Estimates, from a fitted model

Columns: ML-estimated band gap energy [eV]; ML-estimated total thermal conductivity [W/(m K)]; ML-estimated Debye temperature [K]; ML-estimated polycrystalline shear modulus [GPa]
EuBrF0.2Cl0.8: 3.28 1.0 194 18
yttrium sesquiselenide (P21/m): 2.17 2.3 245 26
Cs2AgBi0.7Sb0.3Br6: 2.14 0.34 138 9
ordered Rb0.5K0.5F: 10.14 2.1 273 15
HoSI0.06Br0.94: 3.50 1.9 184 16
Tl0.06Sn0.94S: 1.18 0.9 213 18
RbSnSb: 0.50 1.2 168 12
Cu2CsTeS6: 1.82 0.77 214 15
HfTm2Te5: 0.27 1.0 191 27
Cu3ZrO2Cl6: 2.26 1.3 209 14
AlRbBr4 (Pnma): 5.74 0.51 122 4.8
In0.06Al0.94N: 5.33 27 867 120
Si8H8Cu3Na2O16: 3.74 2.3 392 20
Cd0.03Ga0.97Sb0.95Te0.05: 0.73 11 258 31
FeRb4C6SN3O4: 3.21 1.4 225 11
ZrH3C3IN3: 3.01 2.7 223 9